Estimates, from a fitted model

The ML-estimated cell parameter c of Cs2Sn(HO)6 (R-3, #148) is on the order of 10.03 ångströms.